Surrogate-model predictions

Task: estimate the estimated HSE06 result for tellurium incorporated on the oxygen sublattice next to an oxygen vacancy in baddeleyite-type HfO₂.
Answer: binding energy ((Te_O–V_O)⁸⁺ formed from Te_O⁶⁺ + V_O²⁺, isolated defects minus complex) -1.41 eV